# ML estimates for real and hypothetical materials (not first-principles results)

Calculations on CsK4GaO4 (Pbca) with ML-G0W0 with spin-orbit coupling yield a predicted band gap of 4.8 eV. Calculations on ZrTi₃In₃ (P6₃/m) with ML-r²SCAN yield a shear modulus of 47 GPa. Calculations on Cu₂CdSnTe₃S (Cm) with ML-r²SCAN yield a mean lattice thermal conductivity with one isotope of each element at 300 K by the Boltzmann equation in r2SCAN of 4 W/(m K). Calculations on the In₄Si₁₁ (112̄0) surface (P3̄m1) with ML-r²SCAN+rVV10 yield a work function of 4.6 eV.